# Learned estimates of DFT results for materials that may not exist

At the ML-DFT (r2SCAN) level, Be3PN (space group Pm-3m) shows a static dielectric constant κ of 29.
According to ML-DFT (r2SCAN), a crystalline Hf3NbN4 gate electrode on amorphous HfO2 (remark: a learned potential made the glass) has an unrelaxed work of adhesion of 2.6 J m⁻².
At the ML-r²SCAN+D4 level, Sr4GeSe2(101) (space group I-42d) shows an ionization potential of 2.9 eV.
According to ML-r²SCAN+rVV10, Cs2HfIBr5 (space group I4mm) has a hole eff. mass of 1.3 m_0.
At the ML-DFT (r2SCAN) level, amorphous Cu93Zr7 oxynitride with 10% N (remark: a learned potential made the glass) shows a low-frequency dielectric constant of 15.
At the ML-r²SCAN+U level, Nb3CrBa4O12 (space group Im-3m) shows a predicted Eg of 0.0 eV.
According to an ML model of the study of a defect (r²SCAN, against HSE06's band edges), H at an interstitial site in SnCa5S6 (space group P-3m1) (remark: further charges may be stable) has a ΔEf of the defect at midgap under optimal growth conditions for its formation of 1.8 eV.
At the ML-r²SCAN with HSE06 band edges level, diamond (110) covered by LaZn5 (remark: this method failed a lab check) shows an n-SBH of 4.2 eV.